Rough figures, taken from calculations and perturbed at random.

Question: For V_O–Mg_Hf in m-HfO₂, what is the lowest energy found relative to the nearest pair (charge 0, 4.77 Å apart) in approximate DFT (r2SCAN)? Answer: 1.01 eV.
For P for Si in plane 2 (site 4, with 3 Ti and 3 Si as neighbours) at a contact of amorphous Ti0.50Si0.50 on Si, sample 17, the shift of the electron barrier at the approximate HSE06 + spin-orbit coupling level of theory is -0.35 eV.
As for Si_Al–Hf_Al in corundum (Al₂O₃), the binding energy (positive if they attract) (between neutral defects) with approximate hybrid DFT (HSE06) comes out at 2.9 eV.
At the approximate DFT (r2SCAN) level, the migration barrier (along [1 1 0]) for Zr migration by the vacancy mechanism in GeO2 (P42/mnm, rutile, on Ge's site, paired with a vacancy of Ge, charge -4) is 3.3 eV.
According to approximate hybrid DFT (HSE06), the transition level below conduction band (+3/+2) for Si_La–Si_La in A-La₂O₃ equals 4.6 eV.
The approximate r2SCAN+rVV10 work of separation for a film of stannite-type Cu₂CdSnTe₄ (001) on SiC (100) [F4̄3m] is about 2.48 J/m².
If you need the free energy of segregation to grain boundaries for calcium in gold at 900 K, approximate DFT (r2SCAN) gives about -0.43 eV.
The approximate DFT (r2SCAN) prediction for the lowest energy found relative to the nearest pair (charge 0, 5.08 Å apart) of Nb_Mo–F_S in 2H-MoS₂ is about 0.34 eV.
The approximate hybrid DFT (HSE06) binding energy (positive if they attract) (Fermi level at the conduction band's bottom) for Sb on Ge's site next to a vacancy of Ge in rutile GeO2 (P42/mnm) (remark: v_Ge(-4) may not be converged; v_Ge can rearrange into a lower defect) is about 2.2 eV.
Checked the approximate DFT (r2SCAN) segregation energy (from the interior of Ge) for GaAs on Ge(001) with Te incorporated on Ge sites at the interface (sheet concentration of 0.78×10¹⁴ atoms/cm²) and got about -0.2 eV.
Turning to Si_In–Ga_In in bixbyite In₂O₃, the approximate DFT (r2SCAN) lowest energy found relative to the nearest pair (charge +1, 5.08 Å apart) amounts to about 0.3 eV.
Approximate DFT (r2SCAN) predicts the segregation energy at the deepest site for sulfur in cobalt at 700 K to be about -2.04 eV.
For the binding energy (positive if they attract) (between neutral defects) for O_N–C_N in wurtzite AlN (P6₃mc, #186), the approximate hybrid DFT (HSE06) value is 4.06 eV.
Based on approximate r2SCAN+rVV10 with HSE06 band edges, the valence offset (film less substrate) for the cubic CaS (100)/cubic Co₃O₄ (100) interface is estimated at about 0.20 eV.
As for V_Zr–Ti_Zr in monoclinic ZrO₂ (remark: the host may rearrange around Ti_Zr–v_Zr(0); the host may rearrange around Ti_Zr–v_Zr(-2); Ti_Zr–v_Zr can rearrange into a lower defect), the transition level below conduction band (0/-2) with approximate hybrid DFT (HSE06) comes out at about 3.33 eV.
